Values estimated by a neural network for known or invented materials

Formula & Space group & Method & α$_{s}$ (opaque sample) [%] \\
\hline
Hf$_{3}$AlCu$_{6}$Ag$_{2}$Pt$_{4}$ & I$\bar{4}$m2 & ML-DFT-r2SCAN & 43.7 \\
SrLa$_{3}$Ni$_{12}$B$_{4}$Pd$_{4}$ & P422 & ML-DFT-r2SCAN & 42.3 \\
Mg$_{3}$CrSe$_{4}$ & Pm$\bar{3}$m & ML-DFT-r2SCAN & 74.9 \\
GeCr2S4 & Fd-3m & ML-DFT-r2SCAN & 67.2 \\
MgAg$_{4}$ & Immm & ML-DFT-r2SCAN & 11.3 \\
TmCuSn & P6$_{3}$/mmc & ML-DFT-r2SCAN & 45.4 \\
Sn$_{3}$Se$_{2}$S & Immm & ML-r²SCAN+rVV10 & 42.0 \\
Zn$_{2}$Ga$_{8}$Sn & Cmmm & ML-DFT-r2SCAN & 16.5 \\
In2Ga2Cu3AuSe8 & I-42m & ML-DFT-r2SCAN & 73.1 \\
Sr$_{3}$Al$_{4}$ & Cmcm & ML-DFT-r2SCAN & 44.2 \\
BiPtWO$_{6}$ & P$\bar{3}$1c & ML-DFT-r2SCAN & 71.7 \\
MgAg$_{7}$Al$_{4}$ & P$\bar{3}$m1 & ML-DFT-r2SCAN & 26.8 \\
Sc$_{3}$Bi$_{2}$Si$_{4}$ & C2/m & ML-DFT-r2SCAN & 43.0 \\
SmV$_{6}$S$_{8}$ & R$\bar{3}$ & ML-DFT-r2SCAN & 63.9 \\
NaPt3B & P6/mmm & ML-DFT-r2SCAN & 37.0 \\
Ti$_{2}$Pd$_{2}$Zn$_{3}$ & C2/m & ML-DFT-r2SCAN & 43.1 \\
BiHgS & P$\bar{1}$ & ML-r²SCAN+rVV10 & 56.6 \\
LaMg4Pt2 & P42/mnm & ML-DFT-r2SCAN & 35.0 \\
Sr$_{2}$LaC$_{2}$ & R$\bar{3}$m & ML-r²SCAN+rVV10 & 54.4 \\
Mg$_{4}$NiPt & C2/m & ML-DFT-r2SCAN & 32.4 \\
Y8SnAs3Te4 & R-3m & ML-r²SCAN+rVV10 & 63.1 \\
RhYZnTi & F$\bar{4}$3m & ML-DFT-r2SCAN & 43.8 \\
LaRhPdSr$_{2}$ & I$\bar{4}$m2 & ML-DFT-r2SCAN & 47.5 \\
In$_{12}$Si$_{5}$ & I4/m & ML-DFT-r2SCAN & 22.8 \\